Output of a DFT surrogate.

amorphous Ta₅₇Zr₃₀Co₁₃ alloy by ML-r2SCAN (remark: a learned potential made the glass) => density 12.3 g/cm³
V(110) on Li2O(111) (antifluorite structure) by ML-r2SCAN+rVV10 with HSE06 band edges => electron barrier 3.8 eV
Pa₂ThHfRa₂O₁₁ [Cc] by ML-r2SCAN => energy of formation -3.7 eV/atom
Ag₂Cu₅Fe₃Zr₆ [Pmmm] by ML-r2SCAN+rVV10 => bulk modulus 127 GPa
Sc₆Se₂S₃ [C2/m], (001) surface by ML-r2SCAN => surface energy 1.0 J/m2
AgAu6Sn [P-31m] by ML-r2SCAN => shear modulus 16 GPa
a-B₂O₃–Al₂O₃–ZnO (55.2 mol% B₂O₃, 35.2 mol% Al₂O₃, 9.5 mol% ZnO) by ML-r2SCAN (remark: a learned potential made the glass) => static dielectric constant 5.5
AlAu₂Pt₃Hf₂Lu [Cmc2₁] by ML-r2SCAN => shear modulus 50 GPa
film of tetragonal BaWO₄(001) on cubic RuSe₂(100) by ML-r2SCAN+rVV10 (remark: this method failed a lab check) => work of separation 0.8 J/m²
GeZrO₃ [Pbam], (001) surface, from the bulk band edges by ML-HSE06 => ionization energy 6.0 eV
DySBr [P2₁/c] by ML-r2SCAN+rVV10 => mean lattice thermal conductivity with one isotope of each element at 300 K by the Boltzmann equation in r2SCAN 2.0 W/(m K)
ordered CuGaSe₀.₅S₁.₅ [C2], F_Se, at the chemical potential limit most favorable to the defect by ML-r2SCAN with HSE06 band edges (remark: further charges may be stable) => formation energy with Fermi level in mid gap 1.5 eV
ordered ZnTe₀.₂₅S₀.₇₅ [R3m], (0001) surface by ML-r2SCAN => surface energy 0.5 J/m2
Pd₂Si contact on 4H-SiC(0001) by ML-r2SCAN with HSE06 band edges (remark: this method failed a lab check) => electron barrier 1.6 eV
a-ZrO₂/Os₃Ni interface by ML-r2SCAN (remark: a learned potential made the glass; this method failed a lab check) => effective work function 4.5 eV
Fe₂Ca₅Te₂ [Cmcm] by ML-r2SCAN+rVV10 => energy of formation -0.7 eV/atom
AlTaN2 [R-3m] by ML-r2SCAN, quasi-harmonic to first order => mean linear thermal expansion at 300 K by r2SCAN 7 10⁻⁶/K
a-Se₅₆Ge₂₂Sb₁₉Te₃ by ML-r2SCAN (remark: a learned potential made the glass) => static dielectric constant 18
Ir(001) on Zr-ended Zr2SnC(0001) (211 MAX structure) by ML-r2SCAN+rVV10 (remark: this method failed a lab check) => work of separation 6.2 J/m²
Fm-3m HfN(100) on C2/c CaGa4O7(110) by ML-r2SCAN+rVV10 with HSE06 band edges (remark: this method failed a lab check) => electron barrier 0.2 eV
Mn₃BaS₄ [Pma2], V_S, at the chemical potential limit most favorable to the defect by ML-r2SCAN+rVV10 with HSE06 band edges (remark: further charges may be stable) => formation energy with Fermi level in mid gap 1.7 eV
Zn₄Be₆Ge₃Pb₇N₂₀ [Pc] by ML-HSE06 with spin-orbit coupling where it matters => mean electron mass 0.22 m_e
Hg0.1875Mg0.8125S/Hg0.125Cd0.75Mg0.125S on InP(001) by ML-HSE06 + SOC (remark: this method failed a lab check) => electron barrier from the first layer into the second -0.6 eV
ordered Zn₀.₇₅Cd₀.₂₅S [Cccm] by ML-HSE06 => electronic permittivity 5.2